# Properties predicted by machine learning (not first-principles results)

Q: What does ML-r²SCAN+rVV10 give for Ni(111) on VN(001) (rock salt structure) (remark: this method failed a lab check)?
A: The contact angle is 87 degrees.

Task: estimate the ML-r²SCAN+rVV10 result for Co(0001) bonded to α-MoB-structured MoB(110) (remark: this method failed a lab check).
Answer: contact angle 51 degrees

Q: What does ML-r²SCAN+rVV10 give for Na(110) bonded to delafossite-structured PtCoO₂(011̄2) (remark: this method failed a lab check)?
A: The contact angle is 0 degrees.

Task: estimate the ML-r²SCAN+rVV10 result for Ga(010) on SrF2(110) (fluorite structure) (remark: this method failed a lab check).
Answer: contact angle 136 degrees

Task: estimate the ML-r²SCAN+rVV10 result for Li(110) bonded to Mo-ended cubic perovskite-structured SrMoO₃(001) (remark: this method failed a lab check).
Answer: contact angle 0 degrees

Task: estimate the ML-r²SCAN+rVV10 result for Ag(001) bonded to FeSi-structured CoSi(110) (remark: this method failed a lab check).
Answer: contact angle 49 degrees

Task: estimate the ML-r²SCAN+rVV10 result for Ta(110) bonded to Si-ended W5Si3-structured Mo₅Si₃(110) (remark: this method failed a lab check).
Answer: contact angle 60 degrees

Q: What does ML-r²SCAN+rVV10 give for Co(0001) bonded to V-ended A15-structured V₃Si(001) (remark: this method failed a lab check)?
A: The contact angle is 44 degrees.

Q: What does ML-r²SCAN+rVV10 give for Au(001) on LiF(110) (rock salt structure) (remark: this method failed a lab check)?
A: The contact angle is 129 degrees.

Task: estimate the ML-r²SCAN+rVV10 result for Cu₃Au(111) bonded to rock salt-structured KBr(001) (remark: this method failed a lab check).
Answer: contact angle 138 degrees

Q: What does ML-r²SCAN+rVV10 give for Ni(111) bonded to V-ended cubic perovskite-structured SrVO₃(001) (remark: this method failed a lab check)?
A: The contact angle is 105 degrees.

Q: What does ML-r²SCAN+rVV10 give for CoAl(110) bonded to orthorhombic perovskite-structured LaGaO₃(100) (remark: this method failed a lab check)?
A: The contact angle is 112 degrees.

Q: What does ML-r²SCAN+rVV10 give for Pd(111) bonded to BaO-ended cubic perovskite-structured BaTiO₃(001) (remark: this method failed a lab check)?
A: The contact angle is 121 degrees.

Task: estimate the ML-r²SCAN+rVV10 result for K(110) on ZrO2(001) (tetragonal zirconia structure) (remark: this method failed a lab check).
Answer: contact angle 0 degrees

Q: What does ML-r²SCAN+rVV10 give for Ru(0001) bonded to anti-rutile-structured Ti₂N(110) (remark: this method failed a lab check)?
A: The contact angle is 73 degrees.

Q: What does ML-r²SCAN+rVV10 give for Ni(111) bonded to Mo-ended tungsten carbide-structured MoC(0001) (remark: this method failed a lab check)?
A: The contact angle is 8 degrees.